Calculated results with some random noise added

Crystal & Space group & System & Theory & Remark & Result \\
\hline
β-Ga2O3 & C2/m & Be on Ga's site next to Li on Ga's site & approximate HSE06 & - & binding energy associated with Be_Ga(-1) + Li_Ga(-2) → Be_Ga–Li_Ga(-3) -0.95 eV \\
InP & F-43m & Mo migration by the interstitial mechanism, zinc-blende, charge +1, unpaired electrons: 5 & approximate HSE06 & The test that the top is a first-order saddle didn't settle & activation energy for migration (in all three dimensions) 1.24 eV \\
wurtzite ZnO & - & substitutional Li on the Zn site next to one Na atom in place of a host Zn atom & approximate HSE06 & a level of Li_Zn(0) may be missing; Li_Zn probably holds its hole too weakly here; a level of Na_Zn may be missing & fixed-charge binding energy (q = -1) -0.12 eV \\
zinc-blende CdTe & - & In at a site normally held by Cd and the P_Te substitutional defect side by side & approximate HSE06 & - & neutral binding energy 1.77 eV \\
monoclinic HfO2 & - & substitutional In on the Hf sublattice paired with the O vacancy & approximate HSE06 & - & binding energy (positive if they attract) (between neutral defects) 4.11 eV \\
alpha-Al2O3 & R-3c & nitrogen at an oxygen site next to a missing aluminum atom & approximate HSE06 & N_O–v_Al can rearrange into a lower defect; v_Al can rearrange into a lower defect & energy gain upon N_O(0) + v_Al(-3) → N_O–v_Al(-3) -0.15 eV \\
C & Fd-3m & Al-on-C substitution and the Al-on-C substitution on neighbouring sites & approximate HSE06 & - & -1/-2 thermodynamic level below the CBM 1.07 eV \\
alpha-quartz SiO2 & - & Sn_Si-O_i complex & approximate HSE06 & - & charge-conserving binding energy for Sn_Si(0) + O_i(+1) → Sn_Si–O_i(+1) 0.54 eV \\
hexagonal La2O3 & - & Al at a site normally held by La and one Zr atom in place of a host La atom on neighbouring sites & approximate HSE06 & the host may rearrange around Al_La–Zr_La(+2) & +2/+1 charge-state transition energy above the VBM 0.76 eV \\
zinc-blende SiGe & - & Sn replacing a Ge atom next to a vacancy on the Si site, an ordered alloy & approximate HSE06 & - & -1/-2 level relative to the VBM 1 eV \\
wurtzite GaN & - & B_Ga-B_Ga complex & approximate HSE06 & - & binding energy (positive if they attract) (B_Ga(0) + B_Ga(+1) → B_Ga–B_Ga(+1)) 0.63 eV \\
TiN & Fm-3m & substitutional Pd on the Ti sublattice diffusing with a Ti vacancy, rock-salt & approximate r2SCAN & - & hopping barrier for long-range diffusion (in all three dimensions) 3.15 eV \\
Y2O3 & Ia-3 & Hf atom at an interstitial site in the +2 charge state, bixbyite & approximate r2SCAN & - & hopping barrier for long-range diffusion (in all three dimensions) 2.09 eV \\
BeO & P63mc & Be-site Sc with an adjacent Be vacancy in the -1 charge state, wurtzite & approximate r2SCAN & - & migration barrier (within the (0 0 1) plane) 2.1 eV \\
w-AlN & - & B occupying one Al site as a nearest neighbour of a single Be atom replacing Al & approximate HSE06 & - & 0/-1 ionization level above the VBM 1.32 eV \\
h-BN & P63/mmc & Be substituting for B directly beside a single Be atom replacing B & approximate HSE06 & - & (0/-1) level measured from the valence band maximum 0.74 eV \\
4H-SiC & - & Ge substituting for Si adjacent to a vacancy left by a missing C atom & approximate HSE06 & - & binding energy of the +2 complex 0.63 eV \\
litharge-type SnO & - & Ga on Sn's site next to a vacancy of Sn & approximate HSE06 & - & binding energy when E_F lies at mid-gap 0.74 eV \\
zinc-blende ZnS & - & Ag in place of one Zn atom paired with Cl at a S site & approximate HSE06 & - & stabilization energy of the pair in Ag_Zn(-1) + Cl_S(+1) → Ag_Zn–Cl_S(0) 1.02 eV \\
alpha-quartz GeO2 & P3121 & Hf on Ge's site & approximate HSE06 & - & charge transition level (+1/0) below the conduction band minimum 5.75 eV \\
HfSiO4 & I41/amd & complex of an Al atom occupying a Si site and a H interstitial & approximate HSE06 & - & binding energy for Al_Si(-1) + H_i(-1) → Al_Si–H_i(-2) -0.38 eV \\
InGaZnO4 & P2/m & N atom occupying an O site next to Sn on the In site, an ordered alloy & approximate HSE06 & - & binding energy (positive if they attract) (between neutral defects) 1.25 eV \\
TiO2 & P42/mnm & vacancy-mediated Al_Ti (V_Ti partner) [-5], rutile & approximate r2SCAN & The guest and the vacancy have formal charges of one sign, so they may repel, and be kept together only by the definition & migration enthalpy (in all three dimensions) 1.67 eV \\
2H-MoS2 & P63/mmc & Cl_S-P_S pair & approximate HSE06 & - & transition level above valence band (0/-1) 1.43 eV \\
zircon, ZrSiO4 & - & Ta interstitial in the +2 charge state, unpaired electrons: 1 & approximate r2SCAN & - & activation energy for migration (along [0 0 1]) 0.08 eV \\
zinc-blende GaAs & - & carbon atom occupying an arsenic site paired with substitutional nitrogen on the arsenic sublattice & approximate HSE06 & - & binding energy (Fermi level at the conduction band's bottom) -0.24 eV \\
silicon & - & N_Si + V_Si complex [-1], unpaired electrons: 2 & approximate r2SCAN & - & rate-limiting migration barrier (in all three dimensions) 2.93 eV \\